# Surrogate-model predictions

Crystal, Symmetry, System, Functional, Remark, Result
TmIrGe, "Pnma, orthorhombic", -, ML-r2SCAN, -, plasma frequency 2.55 eV
CuZn2GaS4, I-42m, Co on Zn's site, ML-DD-RSH-CAM, further charges may be stable, (+/0) defect level above the top of the valence band 0.63 eV
Cd2ZnTeSe2, "P-1, triclinic", Ag(Cd), ML-DD-RSH-CAM, further charges may be stable, (0/-) defect level above the top of the valence band 0.54 eV
Hg2CdTe2S, "I-4m2, tetragonal", -, ML-r²SCAN+rVV10, -, formation energy per atom -0.29 eV atom⁻¹
Sr2FeAlO5, "Ima2, orthorhombic", "one aluminum and one strontium atom with their lattice sites swapped, charge: 0", ML-r²SCAN+U, -, defect formation energy E_form of a closely spaced antisite pair 3.89 eV
rhombohedral Bi2Se3(0001)/loellingite FeAs2(010) interface, -, -, ML-r²SCAN+rVV10, this method failed a lab check, work of separation per unit area 0.35 J/m2
Tl2Mg3S4, C2/c, -, ML-r²SCAN+rVV10, -, bulk modulus 34.2 GPa
Ni3Cu3Ag, "P-6m2, hexagonal", -, ML-r2SCAN, -, bulk modulus 168 GPa
amorphous Hf0.6Sn0.4O2 on InP, -, -, ML-r²SCAN with hybrid band edges, a learned potential made the glass; this method failed a lab check, conduction-edge offset (Hf0.6Sn0.4O2 minus InP) 1.10 eV
NaRaPO4(001) surface, "Pnma, orthorhombic", from the bulk band edges, ML-r2SCAN, -, ionization potential (IP) 4.84 eV
Li8TaNb7O24, "R3, rhombohedral", Fe(Nb), ML-r²SCAN with HSE06 band edges, further charges may be stable, (0/-) defect level above the top of the valence band 2.14 eV
LiCu2AgS4, "R32, rhombohedral", -, ML-r²SCAN+U, -, bulk modulus 61 GPa